Surrogate-model predictions

aluminium nitride, (Zr_Al + In_Al) complex | estimated HSE06 | binding energy (positive if they attract) (In_Al(0) + Zr_Al(+1) → In_Al–Zr_Al(+1)): -0.03 eV
InGaZnO4 (space group P2/m), I on O's site next to Si on In's site, an ordered alloy | ML-HSE06 | binding energy (positive if they attract) (between neutral defects): 0.02 eV
alpha-aluminum(III) oxide, (Niᵢ + Re_Al) complex | ML-estimated HSE06 | binding energy (positive if they attract) (Re_Al(+3) + Ni_i(+2) → Re_Al–Ni_i(+5)): -2.31 eV
gallium mononitride, (S_N + Mn_Ga) complex | ML-estimated HSE06 | binding energy (positive if they attract) (Mn_Ga(+1) + S_N(+1) → Mn_Ga–S_N(+2)): -0.12 eV
diamond cubic Si (space group Fd-3m), In on Si's site next to interstitial Be | estimated HSE06 | binding energy (positive if they attract) (In_Si(-1) + Be_i(+2) → In_Si–Be_i(+1)): 1.24 eV
m-zirconium(IV) oxide, (Nb_Zr + Ag_Zr) complex | ML-HSE06 | binding energy (positive if they attract) (Fermi level at the host's own trapped hole's level): 0.02 eV
orthorhombic hafnium(IV) oxide (space group No. 29), (Feᵢ + Lu_Hf) complex | ML-estimated HSE06 | binding energy (positive if they attract) (Lu_Hf(-1) + Fe_i(0) → Lu_Hf–Fe_i(-1)): 0.16 eV
tetragonal tin(II) oxide, (Clᵢ + Li_Sn) complex | ML-HSE06 | binding energy (positive if they attract) (between neutral defects): 1.69 eV
beta-gallium sesquioxide, (Cuᵢ + Be_Ga) complex | ML-predicted HSE06 | binding energy (positive if they attract) (Fermi level at mid-gap): 1.56 eV
h-boron nitride, (Kᵢ + Si_B) complex | ML-estimated HSE06 | binding energy (positive if they attract) (Si_B(-1) + K_i(+1) → Si_B–K_i(0)): 2.03 eV
4H-carborundum, (Crᵢ + Cl_Si) complex | ML-predicted HSE06 | binding energy (positive if they attract) (Fermi level at mid-gap): 1.38 eV
monoclinic ordered Hf₀.₅Zr₀.₅O₂ (space group No. 7), (Fᵢ + Na_Zr) complex, atomically ordered alloy | ML-estimated HSE06 | binding energy (positive if they attract) (Na_Zr(-1) + F_i(-1) → Na_Zr–F_i(-2)): 1.4 eV
cubic diamond (carbon), (Sb_C + Bi_C) complex | ML-predicted HSE06 | binding energy (positive if they attract) (Fermi level at the valence band's top): -3.12 eV
hexagonal La2O3 (space group P-3m1), C on O's site next to Sc on La's site | ML-HSE06 | binding energy (positive if they attract) (C_O(-1) + Sc_La(0) → C_O–Sc_La(-1)): 0.37 eV
gallium monoarsenide, (W_Ga + Se_As) complex | ML-estimated HSE06 | binding energy (positive if they attract) (Se_As(+1) + W_Ga(-1) → Se_As–W_Ga(0)): 0.75 eV
zinc monoselenide, (Fᵢ + Cl_Se) complex | ML-estimated HSE06 | binding energy (positive if they attract) (Cl_Se(+1) + F_i(-1) → Cl_Se–F_i(0)): 0.7 eV
rhombohedral lanthanum aluminium oxide, (Hᵢ + S_O) complex | ML-predicted HSE06 | binding energy (positive if they attract) (Fermi level at the conduction band's bottom): 0.29 eV
orthorhombic disilicon dinitride oxide (space group No. 36), (Va_O + Zn_Si) complex | ML-estimated HSE06 | binding energy (positive if they attract) (Zn_Si(-1) + v_O(+2) → Zn_Si–v_O(+1)): 3.04 eV
cubic diindium trioxide, (Na_In + K_In) complex | estimated HSE06 | binding energy (positive if they attract) (between neutral defects): 1.99 eV
aluminium arsenide, (Niᵢ + Asᵢ) complex | ML-predicted HSE06 | binding energy (positive if they attract) (As_i(+1) + Ni_i(0) → As_i–Ni_i(+1)): 0.57 eV
quartz-type germanium(IV) oxide, (Va_Ge + Sr_Ge) complex | estimated HSE06 | binding energy (positive if they attract) (Fermi level at the conduction band's bottom): -1.74 eV
alpha-quartz SiO2 (space group P3221), Sc on Si's site next to a vacancy of O | ML-estimated HSE06 | binding energy (positive if they attract) (Fermi level at the conduction band's bottom): 0.36 eV
indium monophosphide, (Sn_In + Cu_In) complex | ML-HSE06 | binding energy (positive if they attract) (Fermi level at the valence band's top): 0.13 eV
wurtzite BeO (space group P63mc), Cu on Be's site next to a vacancy of O | surrogate HSE06 | binding energy (positive if they attract) (Cu_Be(-1) + v_O(-1) → Cu_Be–v_O(-2)): 1.88 eV
CaF2 (space group Fm-3m), Cl on F's site next to In on Ca's site | ML-predicted HSE06 | binding energy (positive if they attract) (Cl_F(0) + In_Ca(-1) → Cl_F–In_Ca(-1)): 0.7 eV
zincblende Si₀.₅Ge₀.₅, (Oᵢ + C_Ge) complex, atomically ordered alloy | surrogate HSE06 | binding energy (positive if they attract) (C_Ge(0) + O_i(0) → C_Ge–O_i(0)): 0.65 eV
beta-trisilicon tetranitride, (Se_N + B_Si) complex | surrogate HSE06 | binding energy (positive if they attract) (B_Si(-1) + Se_N(-1) → B_Si–Se_N(-2)): 0.19 eV
germanium, (Va_Ge + Bi_Ge) complex | ML-HSE06 | binding energy (positive if they attract) (Fermi level at mid-gap): 1.48 eV
2H-moly disulfide (space group No. 194), (Fᵢ + Ca_Mo) complex | ML-estimated HSE06 | binding energy (positive if they attract) (Ca_Mo(0) + F_i(-1) → Ca_Mo–F_i(-1)): 1.04 eV
cadmium(II) telluride, (Si_Te + Br_Te) complex | ML-estimated HSE06 | binding energy (positive if they attract) (Fermi level at the conduction band's bottom): 0.64 eV
magnesium monoxide, (Cᵢ + Lu_Mg) complex | estimated HSE06 | binding energy (positive if they attract) (between neutral defects): 2.81 eV
anatase TiO2 (space group I41/amd), Mg on Ti's site next to Sc on Ti's site | ML-HSE06 | binding energy (positive if they attract) (Mg_Ti(0) + Sc_Ti(-1) → Mg_Ti–Sc_Ti(-1)): 0.26 eV